* amorphous Si72Ni28 oxide: ML-r²SCAN with HSE06's shift (remark: a learned potential made the glass; this method failed a lab check) predicted Tauc optical gap 5.3 eV
* Se23Ga8Te69 glass: ML-r²SCAN with HSE06's shift (remark: a learned potential made the glass; this method failed a lab check) predicted Tauc optical gap 0.6 eV
* amorphous Zr57Ta33Ti10 oxide: ML-r²SCAN with HSE06's shift (remark: a learned potential made the glass; this method failed a lab check) predicted Tauc optical gap 4.6 eV
* 60.7ZrO2–27HfO2–12.4Y2O3 glass (mol%): ML-r²SCAN with HSE06's shift (remark: a learned potential made the glass; this method failed a lab check) predicted Tauc optical gap 5.2 eV
* 63.6Al2O3–23.4Ta2O5–13.1HfO2 glass (mol%): ML-r²SCAN with HSE06's shift (remark: a learned potential made the glass; this method failed a lab check) predicted Tauc optical gap 5.0 eV
* Sn8As92 glass: ML-r²SCAN with HSE06's shift (remark: a learned potential made the glass; this method failed a lab check) predicted Tauc optical gap 0.7 eV
* amorphous Sn66Al18Ti16 oxide: ML-r²SCAN with HSE06's shift (remark: a learned potential made the glass; this method failed a lab check) predicted Tauc optical gap 3.2 eV
* 60.9HfO2–30.4ZrO2–8.7Y2O3 glass (mol%): ML-r²SCAN with HSE06's shift (remark: a learned potential made the glass; this method failed a lab check) predicted Tauc optical gap 5.3 eV